| formula | space group | method | result |
|---|---|---|---|
| K2NaSr2F7 | P-421m | ML-r2SCAN + spin-orbit coupling | spin splitting Δ_CB 0.0 meV |
| ZnMgB2O5 | C2 | ML-r2SCAN | predicted band gap volume deformation potential -4.99 eV |
| AgTe2P3O12 | R-3c | ML-r2SCAN | infrared intensity I_IR of the strongest IR-active phonon 5369 km/mol |
| Y6Th3Re6Si6Pd8 | R3m | ML-r2SCAN | ε_2 at 1.5 eV excluding the intraband (Drude) term 25.6 |